ML-DFT (r2SCAN) predicts that VPt3 on InAlAs2(110) has an interfacial energy of 0.35 J m-2. ML-r2SCAN on a learned potential's paths predicts that interstitial Cu diffusion in cubic VCu$_{3}$ in Pm$\bar{3}$m (path: the easiest) has a migration barrier of 0.08 eV. ML-r2SCAN+rVV10 gives tetragonal AmSnBi$_{4}$Sb in P4/mmm an E$_{f}$ of -0.19 eV atom⁻¹. ML-DFT (r2SCAN) predicts that a neutral F vacancy in CsNbO2F2 in I4/mcm (F-rich) has a formation energy E$_{f}$ of 5.56 eV. ML-DFT (r2SCAN) gives a pair of Mg_Os and Os_Mg antisite defects in orthorhombic Mg$_{2}$OsO$_{4}$ in Imma (charge: 0) a defect formation energy E$_{form}$ of a closely spaced antisite pair of 1.28 eV. ML-r2SCAN with hybrid band edges gives Dy$_{0.8}$Ca$_{0.2}$O$_{1.4}$ on a GaN substrate (remark: a learned potential made the glass; this method failed a lab check; 4f levels left out) a conduction band offset (Dy$_{0.8}$Ca$_{0.2}$O$_{1.4}$ minus GaN) of 1.27 eV. ML-r2SCAN with HSE06 band edges gives GdB$_{2}$ deposited on BP (110) (remark: this method failed a lab check; 4f levels left out) an electron Schottky barrier of 1.35 eV. ML-DFT (r2SCAN) gives K6O(SO4)2 in Fm-3m an effective hole mass of 15.1 m_e. ML-r2SCAN+rVV10 gives Pa$\bar{3}$ CuS$_{2}$ (100) on Fd$\bar{3}$m Si (100) (remark: this method failed a lab check) a work of separation of 1.81 J m-2. ML-r2SCAN+rVV10 with HSE06 band edges gives a P6$_{3}$/mmc Ti$_{2}$AlC (0001)/P4$_{2}$/mnm GeO$_{2}$ (100) Schottky contact (remark: this method failed a lab check) an electron Schottky barrier of -0.15 eV. ML-DFT (r2SCAN) predicts that the tetragonal Y$_{7}$V$_{3}$Pt$_{2}$S$_{6}$ (100) surface in P4mm has a work function Φ of 3.23 eV. ML-r2SCAN with hybrid band edges gives Ti$_{0.6}$Ga$_{0.4}$O$_{1.31}$N$_{0.33}$ on a 4H-SiC substrate (remark: a learned potential made the glass; this method failed a lab check) a conduction band offset (Ti$_{0.6}$Ga$_{0.4}$O$_{1.31}$N$_{0.33}$ minus 4H-SiC) of -0.42 eV. ML-DFT (r2SCAN) predicts that a neutral O vacancy in TmRuO3 in Pnma (O-rich) has a formation energy E$_{f}$ of 4.47 eV. ML-r2SCAN with HSE06 band edges gives ErBi deposited on ZnO (10$\bar{1}$0) (remark: this method failed a lab check; 4f levels left out) an electron Schottky barrier of -0.30 eV. ML-DD-RSH-CAM predicts that a N vacancy defect in orthorhombic Ca$_{2}$GaSbN$_{4}$ in Pmn2$_{1}$ (remark: further charges may be stable) has a transition level ε(0/+1) measured from the VBM of 2.42 eV. ML-r2SCAN+D3 gives amorphous Ge$_{21}$Si$_{17}$S$_{62}$ (at.%) (remark: a learned potential made the glass) a formation energy of -0.44 eV atom⁻¹. ML-r2SCAN+rVV10 gives the tetragonal InSc$_{2}$Se (001) surface in P4/mmm a surface energy per unit area of 0.94 J m-2. ML-DFT (r2SCAN) predicts that orthorhombic Ta$_{2}$ZnAl in Amm2 has a resistivity ρ at 300 K of 21.0 micro-ohm cm. ML-DFT (r2SCAN) predicts that the orthorhombic Sr$_{3}$Nd$_{4}$In$_{4}$ (100) surface in Immm has a surface energy per unit area of 0.79 J m-2. ML-DFT (r2SCAN) predicts that amorphous Al$_{95}$N$_{5}$ (at.%, 2.439 g/cm3) (remark: a learned potential made the glass) has a static relative permittivity of 16.6. ML-hybrid DFT (HSE06) predicts that SrZnS2 in P4/mmm has a predicted band-gap energy of 0.66 eV. ML-r2SCAN+rVV10 predicts that rhombohedral Ca$_{3}$Y$_{3}$ScGa$_{6}$Sn$_{3}$O$_{24}$ in R$\bar{3}$c has a predicted band-gap energy of 3.68 eV. ML-r2SCAN+rVV10 gives the (10-12) surface of MgNi5As4 in P-3m1 a work function Φ of 4.69 eV. ML-DFT (r2SCAN) predicts that PdCo in Fd-3m (remark: without LO-TO splitting) has a top zone-centre optical mode of 223 cm⁻¹. ML-r2SCAN+rVV10 with HSE06 band edges gives the SiC (11$\bar{2}$0) (4H type)/Ni (001) interface an electron Schottky barrier of 1.63 eV. ML-r2SCAN+rVV10 with HSE06 band edges predicts that monolayer HfSe2 on Tl(10-10) (remark: this method failed a lab check) has an electron Schottky barrier of 0.18 eV. ML-r2SCAN, quasi-harmonic to first order gives monoclinic C$_{5}$H$_{5}$N$_{5}$O (guanine) in P2$_{1}$/c a direction-averaged linear expansion coefficient α$_{L}$(300 K) computed with the r2SCAN functional of 21.0 10⁻⁶/K. ML-r2SCAN+rVV10 predicts that a neutral Li vacancy defect in orthorhombic Rb$_{2}$LiVSe$_{4}$ in Fddd (Li-rich conditions) has a formation energy E$_{f}$ of 3.21 eV. ML-r2SCAN+rVV10 gives amorphous Cu75Bi25 oxide (remark: a learned potential made the glass) a formation energy of -1.07 eV atom⁻¹. ML-hybrid DFT (HSE06) gives cubic SrNbO$_{3}$ in Pm$\bar{3}$m a predicted band-gap energy of 0.00 eV. ML-r2SCAN+U gives monoclinic Bi$_{3}$(PO$_{4}$)$_{2}$ in P2$_{1}$/c (remark: without LO-TO splitting) a top zone-centre optical mode of 1061 cm⁻¹. ML-r2SCAN+rVV10 predicts that tetragonal Cd$_{2}$BeTe$_{3}$ in P4$_{2}$/mnm has a predicted band-gap energy of 1.85 eV.